# A fitted model's guesses for known or invented materials (not calculations)

ML-r²SCAN run on Sc2Hf3Si4 (I4/mmm) finished: heat of formation = -0.77 eV atom⁻¹
ML-r2SCANh run on GaTaO4 (I4_1/a) finished: static dielectric constant ε0 = 26.1
ML-r²SCAN run on Zn3Lu/a-ZrO2 (remark: a learned potential made the glass; this method failed a lab check) finished: effective workfunction Φ_eff = 3.65 eV
ML-r2SCAN+rVV10 with HSE06 band edges run on BaAgScS3 (Cmcm), Hf_S center, under the most favorable growth conditions for the defect (remark: further charges may be stable) finished: formation energy (EF = Eg/2) = 5.03 eV
ML-r2SCAN+U+rVV10 run on Ge2H8Bi2O7V2Zn2 (P2_1) finished: me* = 1.31 m_e
ML-r2SCAN+rVV10 run on a-Si0.88B0.12O1.798N0.095 (remark: a learned potential made the glass) finished: energy of formation from the elements = -2.81 eV atom⁻¹
ML-r2SCAN+rVV10 with HSE06 band edges run on Fm-3m ScSe(100)/F-43m CuI(110) Schottky contact, lattice match 2 (remark: this method failed a lab check) finished: electron Schottky barrier = 1.01 eV
ML-r2SCAN+rVV10 run on SrGe2Te5 (Fd-3m) finished: me* = 0.34 m_e
ML-r2SCAN+rVV10 run on La12Ni6Te (Im-3) finished: bulk modulus K = 40.7 GPa
ML-HSE06 + spin-orbit coupling run on ZnTe/Al0.6875Ga0.3125As0.25Sb0.75 on AlAs0.125Sb0.875(001) (remark: this method failed a lab check) finished: band offset VBM(first layer) − VBM(second layer) = -0.39 eV
ML-r2SCAN+rVV10 with HSE06 band edges run on P42/mnm MgF2(100) on P3221 SiO2(10-11), fit 2 finished: band offset VBM(film) − VBM(substrate) = -1.67 eV
ML-r2SCAN, without spin-orbit coupling, averaged at 300 K, over all directions run on TaNi6NO8 (P21/c) finished: average hole effective mass = 2.60 m_e